tin bismuth telluride Sn2BiTe [R-3m]; ML-r2SCAN+rVV10; bulk modulus: 49.7 GPa
Au2Pt13In7Al12Hf3 [Cmm2]; ML-r2SCAN; bulk modulus: 150 GPa